Estimates for ideal, clean interfaces

Within ML-r2SCAN+rVV10, the hexagonal ZnO(10-10)/rhombohedral RbErO2(0001) interface is found to have a work per unit area to separate the interface into two free surfaces of 0.44 J/m2.
the tetragonal Nb5Te4(100)/palmierite-type Ba3V2O8(0001) interface was studied in ML-r2SCAN+rVV10 (remark: this method failed a lab check: work of separation), where its work per unit area to separate the interface into two free surfaces equals 0.24 J/m2.
Within ML-r2SCAN+rVV10, the cubic YZn(111)/rock-salt ThP(100) interface is found to have a work per unit area to separate the interface into two free surfaces of 1.9 J/m2.
Within ML-r2SCAN+rVV10, the cubic Ir(110)/hexagonal ScB2(0001) interface is found to have a work per unit area to separate the interface into two free surfaces of 5.76 J/m2.
Within ML-r2SCAN+rVV10, Ni(111) on SiO2(100) (rutile structure) (remark: this method failed a lab check: a work of adhesion's change between two substrates) is found to have a reversible work per unit area to separate the interface into two free surfaces of 0.59 J/m2.
I4/mmm NbPd3(112) on R-3m Al4C3(0001) was studied in ML-r2SCAN+rVV10 (remark: this method failed a lab check: work of separation), where its work per unit area to separate the interface into two free surfaces equals 1.98 J/m2.
Pm-3m LiTl(111) on Pm-3m YB6(111) was studied in ML-r2SCAN+rVV10, where its work per unit area to separate the interface into two free surfaces equals 1.12 J/m2.
Within ML-r2SCAN+rVV10, the rhombohedral LaCuO3(11-20)/cubic ZrRh3(110) interface is found to have a work per unit area to separate the interface into two free surfaces of 3.96 J/m2.
Within ML-r2SCAN+rVV10, the hexagonal Tm(0001)/rhombohedral SbI3(0001) interface (remark: this method failed a lab check: work of separation) is found to have a work per unit area to separate the interface into two free surfaces of 2.02 J/m2.
P6/mmm TiB2(10-12) on Pa-3 PdAs2(100) was studied in ML-r2SCAN+rVV10, where its work per unit area to separate the interface into two free surfaces equals 3.14 J/m2.
the fcc Ag(110)/tetragonal GeO2(101) interface was studied in ML-r2SCAN+rVV10 (remark: this method failed a lab check: work of separation), where its work per unit area to separate the interface into two free surfaces equals 1 J/m2.
Within ML-r2SCAN+rVV10, the cubic ZrIr3(100)/half-Heusler ZrCoBi(100) interface (remark: this method failed a lab check: work of separation) is found to have a work per unit area to separate the interface into two free surfaces of 3.94 J/m2.